Estimated by a model fitted to DFT

According to estimated hybrid DFT (HSE06), the hafnium-silicon pair (Hf_Ga–Si_Ga) in GaSb has a pairing energy (energy released on pairing) for Hf_Ga^{•} + Si_Ga^{•} + 2 e⁻ -> (Hf_Ga–Si_Ga)^{×} of -0.11 eV. According to estimated hybrid DFT (HSE06), the cadmium-yttrium pair (Cd_Hf–Y_Hf) in ferroelectric orthorhombic HfO2 has a pairing energy (energy released on pairing) for neutral pair from neutral constituents of 0.72 eV. At the ML-hybrid DFT (HSE06) level, the cadmium-iron pair (Cd_Zr–Fe_i) in m-O2Zr shows a pairing energy (energy released on pairing) for Cd_Zr′′ + Fe_i^{•} -> (Cd_Zr–Fe_i)′ of 0.9 eV. At the ML-estimated hybrid DFT (HSE06) level, the manganese-sulfur pair (Mn_Ga–S_N) in GaN shows a pairing energy (energy released on pairing) for neutral pair from neutral constituents of 2.45 eV. According to ML-predicted hybrid DFT (HSE06), Se on O's site next to a vacancy of Ge in rutile GeO2 [P42/mnm] has a pairing energy (energy released on pairing) for Se_O^{×} + V_Ge′ -> (Se_O–V_Ge)′ of 4.21 eV. At the ML-hybrid DFT (HSE06) level, the vacancy-iron pair (V_Al–Fe_i) in rhombohedral perovskite AlLaO3 shows a pairing energy (energy released on pairing) for V_Al′′′ + Fe_i^{×} -> (V_Al–Fe_i)′′′ of 0.91 eV. At the surrogate hybrid DFT (HSE06) level, the iodine-tellurium pair (I_As–Te_As) in AsGa shows a pairing energy (energy released on pairing) for I_As^{×} + Te_As^{•} -> (I_As–Te_As)^{•} of -0.01 eV. At the ML-estimated hybrid DFT (HSE06) level, the gallium-lanthanum pair (Ga_Hf–La_Zr) in monoclinic HfO4Zr [Pc] (ordered alloy phase) shows a pairing energy (energy released on pairing) for Fermi level at the conduction band minimum of -0.14 eV.